Surrogate-model predictions

Calculations on the tetragonal Ga2AsP (100) [zincblende (110)]/rhombohedral InF3 (01-12) interface with ML-estimated r2SCAN+rVV10 yield a work of separation of 1 J/m².
Calculations on the monoclinic ZrS3 (001)/tetragonal CuBSe2 (103) interface with ML-estimated r2SCAN+rVV10 yield a work of separation of 0.3 J/m².
Calculations on the γ′-Cu3Al (100)/SiO2 (101) [I-42d] interface with ML-estimated r2SCAN+rVV10 (remark: this method failed a lab check: work of separation) yield a work of separation of 1.8 J/m².
Calculations on the WC-type MoP (10-11)/L12 ThRh3 (100) interface with ML-estimated r2SCAN+rVV10 yield a work of separation of 4.5 J/m².
Calculations on the cubic CoGa (110)/cubic NbRuSb (100) interface with ML-estimated r2SCAN+rVV10 (remark: this method failed a lab check: work of separation) yield a work of separation of 2.2 J/m².
Calculations on the YF3 (001)–Cd (0001) interface with ML-estimated r2SCAN+rVV10 (remark: this method failed a lab check: a work of adhesion's change between two substrates) yield a work of separation of 0.4 J/m².
With ML-estimated r2SCAN+rVV10, we obtain for the cubic ZrMo2 (100)/tetragonal YSi2 (101) interface a work of separation of 3.8 J/m².
Calculations on P42/nmc Nb4O5(100) on R-3m RbHoS2(11-20) with ML-estimated r2SCAN+rVV10 (remark: this method failed a lab check: work of separation) yield a work of separation of 1.6 J/m².
Calculations on the perovskite Ti3AlC (100)/rhombohedral NaYS2 (0001) interface with ML-estimated r2SCAN+rVV10 (remark: this method failed a lab check: work of separation) yield a work of separation of 0.5 J/m².
Calculations on P63/mmc Hf(10-11) on P-6m2 MoP(10-11) with ML-estimated r2SCAN+rVV10 yield a work of separation of 4.5 J/m².
Calculations on the monoclinic Te2O5 (100)/hexagonal MoTe2 (0001) interface with ML-estimated r2SCAN+rVV10 yield a work of separation of 0.4 J/m².
With ML-estimated r2SCAN+rVV10, we obtain for the cubic VH2 (110)/tetragonal Pb2ZrTiO6 (100) [perovskite (110)] interface (remark: this method failed a lab check: work of separation) a work of separation of 1.7 J/m².